Surrogate-model predictions

Formula, Theory, Remark, Work of separation [J/m²]
Fm-3m Au(111) on Pnnm RuAs2(001), surrogate r²SCAN+rVV10, this method failed a lab check: work of separation, 2